Surrogate-model predictions

| Formula | Space group | System | Method | Result |
|---|---|---|---|---|
| α-Al2O3 | - | As on Al's site next to Sn on Al's site | surrogate HSE06 | energy lowering upon pairing, As_Al(+2) + Sn_Al(+1) → As_Al–Sn_Al(+3) -0.87 eV |
| monoclinic HfO2 | P21/c | C on Hf's site next to Si on Hf's site | ML-HSE06 | energy released by the reaction C_Hf(-4) + Si_Hf(-2) → C_Hf–Si_Hf(-6) -0.07 eV |